{"formula": "tetragonal Na4NpO5", "sg": "I4/m", "xc": "ML-r²SCAN", "estimated E_gap [eV]": 2.12}
{"formula": "rhombohedral AuSn4As3", "sg": "R3m", "xc": "ML-r²SCAN", "enthalpy of formation [eV/atom]": -0.05}
{"formula": "melt-quenched amorphous Se-As-W (21 at.% As and 14 at.% W, balance Se)", "xc": "ML-r²SCAN", "remark": "a learned potential made the glass", "low-frequency dielectric constant": 11.0}
{"formula": "monoclinic Y9SiPo9P2", "sg": "C2/c", "xc": "ML-r²SCAN+rVV10", "estimated E_gap [eV]": 0.00}
{"formula": "Cu2HgGeS4", "sg": "Pmn21", "case": "(010) surface", "xc": "ML-r²SCAN", "ionization energy [eV]": 5.21}
{"formula": "ThOTe(001) on BaHfN2(001)", "xc": "ML-r²SCAN+rVV10", "remark": "this method failed a lab check", "work of separation [J/m²]": 0.55}
{"formula": "GaSb–In0.25Ga0.75As0.75Sb0.25 heterointerface, strained to In0.125Al0.875Sb (001)", "xc": "ML-HSE06 + SOC", "remark": "this method failed a lab check", "CBO (In0.25Ga0.75As0.75Sb0.25 − GaSb) [eV]": -0.65}
{"formula": "NiSi2 on Ge(001)", "xc": "ML-r²SCAN with HSE06 band edges", "remark": "this method failed a lab check", "Schottky barrier Φn [eV]": 0.57}
{"formula": "CaMoO4", "sg": "I41/a", "case": "C on O's site", "xc": "ML-r²SCAN with HSE06 band edges", "remark": "further charges may be stable", "(0/-) charge transition level above the VBM [eV]": 3.59}
{"formula": "tetragonal NaAu2Cd4", "sg": "P4_2/mnm", "case": "neutral Cd vacancy, Cd-rich growth conditions", "xc": "ML-r²SCAN", "ΔEf [eV]": 0.79}
{"formula": "orthorhombic Ba2ScGaS5", "sg": "Cmc2_1", "xc": "ML-HSE", "electronic part of the relative permittivity (εel)": 5.14}
{"formula": "melt-quenched amorphous MgSiYON (35.3 at.% Mg, 11.9 at.% Si, 2.5 at.% Y, 25.1 at.% O and 25.1 at.% N)", "xc": "ML-r²SCAN", "remark": "a learned potential made the glass", "low-frequency dielectric constant": 11.0}